Machine-learning estimates, not calculations

Formula & Space group & System & Method & Remark & Result \\
\hline
monoclinic ZrO2 & - & C_O-W_Zr pair & ML-estimated HSE06 & - & binding energy for C_O(-2) + W_Zr(0) → C_O–W_Zr(-2) 0.54 eV \\
h-BN & P63/mmc & one Al atom in place of a host B atom in the first coordination shell of a single Ba atom replacing B & estimated HSE06 & - & defect-pair binding energy for Al_B(0) + Ba_B(+1) + h⁺ → Al_B–Ba_B(+2) 1.15 eV \\
silicon & - & sodium atom at an interstitial site beside a nitrogen atom at an interstitial site & ML-estimated HSE06 & - & binding energy evaluated at the conduction band's bottom 1.2 eV \\
InGaZnO4 & P2/m & Fe substituting for In adjacent to a single Ga atom replacing Zn, an ordered alloy & ML-HSE06 & - & binding energy when E_F lies at the valence band's top -0.31 eV \\
zinc-blende ZnTe & - & nearest-neighbour configuration of the Te interstitial and the B-on-Zn substitution & ML-estimated HSE06 & shallow levels aren't counted & +1/-1 ionization level above the VBM 1.89 eV \\
α-Al2O3 & - & first-neighbour pair formed by Sr on the Al sublattice and the Zn-on-Al substitution & ML-HSE06 & - & binding energy (positive if they attract) (Sr_Al(+1) + Zn_Al(+1) → Sr_Al–Zn_Al(+2)) 0.6 eV \\
β-Si3N4 & - & In on Si's site next to Zr on Si's site & estimated HSE06 & - & binding energy in the neutral charge state 0.08 eV \\
HfO2 & Pca21 & I_O-V_O pair with charge -1, polar orthorhombic & ML-estimated r2SCAN & - & migration barrier 3.35 eV \\
wurtzite GaN & P63mc & single P atom replacing N directly beside a single Y atom replacing Ga & estimated HSE06 & - & binding energy associated with P_N(+1) + Y_Ga(0) → P_N–Y_Ga(+1) -0.18 eV \\
quartz-type GeO2 & - & Ca on Ge's site next to interstitial C & surrogate HSE06 & - & binding energy (attraction positive) for Ca_Ge(-2) + C_i(0) → Ca_Ge–C_i(-2) 1.07 eV \\
zinc-blende GaAs & F-43m & beryllium substituting for gallium next to interstitial carbon & ML-estimated HSE06 & - & binding energy of the +1 complex 1.38 eV \\
Hf0.5Zr0.5O2 in hafnia's polar orthorhombic form, with Hf and Zr in alternate (001) planes & - & W on Hf's site next to interstitial C & surrogate HSE06 & shallow levels aren't counted & +2/+1 level, VBM-referenced 3.06 eV \\
ZnSe & F-43m & mobile interstitial Au, q = +1, zinc-blende & ML-predicted r2SCAN & - & energy barrier for diffusion (excluding formation) 0.46 eV \\
zinc-blende SiGe & - & Sb atom occupying a Si site beside S at a Si site, an ordered alloy & ML-predicted HSE06 & shallow levels aren't counted & ε(+2/+1) above the valence band maximum 0.36 eV \\
zinc-blende GaSb & - & Al_Ga-C_Ga pair & ML-estimated HSE06 & - & energy lowering upon pairing, Al_Ga(0) + C_Ga(-1) → Al_Ga–C_Ga(-1) 0.13 eV \\
3C-SiC & - & complex of substitutional S on the C sublattice and Sc replacing a Si atom & estimated HSE06 & - & binding energy for all-neutral constituents 3.29 eV \\
rutile TiO2 & - & Ni interstitial with one F atom in an interstitial position as its nearest neighbour & ML-predicted HSE06 & shallow levels aren't counted & thermodynamic charge transition level (+1/0) from the valence band 1.82 eV \\
w-AlN & - & complex of an interstitial Na atom and the Ge-on-Al substitution at nearest-neighbour separation & ML-estimated HSE06 & shallow levels aren't counted & transition level above valence band (+2/0) 3.94 eV \\
GaP & F-43m & As atom at an interstitial site with charge -1, zinc-blende & ML-predicted HSE06 & - & migration barrier 0.89 eV \\
quartz (SiO2) & P3221 & first-neighbour pair formed by the Ga-on-Si substitution and an interstitial Be atom & ML-predicted HSE06 & shallow levels aren't counted & transition level above valence band (+1/-1) 6.12 eV \\
Ge & - & C in interstitial configuration [+2], diamond-cubic & ML-HSE06 & - & migration barrier 0.78 eV \\
bulk 2H-WSe2 & - & B at a site normally held by W paired with an interstitial Li atom at nearest-neighbour distance & ML-HSE06 & - & fixed-charge binding energy (q = -1) 1.09 eV \\
2H-WS2 & - & Ti on W's site next to a vacancy of W & ML-predicted HSE06 & - & energy lowering upon pairing, Ti_W(-1) + v_W(-1) → Ti_W–v_W(-2) 0.49 eV \\
ZnO & P63mc & vacancy-mediated La diffusion, wurtzite, on Zn's site, paired with a vacancy of Zn, charge -1 & ML-predicted HSE06 & - & diffusion barrier 1.64 eV \\
c-In2O3 & - & nearest-neighbor pair of Ti replacing an In atom and Ca at an In site & ML-predicted HSE06 & - & binding energy, neutral complex from neutral partners 2.56 eV \\
YF3 & Pnma & S migration by the interstitial mechanism, orthorhombic, charge -2 & ML-predicted r2SCAN & - & hopping barrier for long-range diffusion 1.18 eV \\
orthorhombic Si2N2O & - & Pt(i) in charge state +2 & ML-r2SCAN & - & migration barrier 0.82 eV \\
zircon-type ZrSiO4 & - & Be on Si's site next to interstitial Na & ML-estimated HSE06 & shallow levels aren't counted & transition level above valence band (+1/0) 0.99 eV \\
bulk 2H-MoS2 & - & complex of magnesium in place of one molybdenum atom and an extra, interstitial fluorine atom & ML-estimated HSE06 & - & binding energy at E_F = the conduction band's bottom -0.8 eV \\
CdTe & - & interstitial Mn atom, q = +3, zinc-blende & estimated HSE06 & - & energy barrier for diffusion (excluding formation) 0.8 eV \\
α-SnO & P4/nmm & Ag on Sn's site next to Al on Sn's site & estimated HSE06 & - & complex binding energy with E_F at the conduction band's bottom -0.12 eV \\
zinc-blende BAs & - & 1NN complex of P occupying one As site with As at a site normally held by B & ML-predicted HSE06 & - & binding energy associated with As_B(+2) + P_As(0) → As_B–P_As(+2) 0.09 eV \\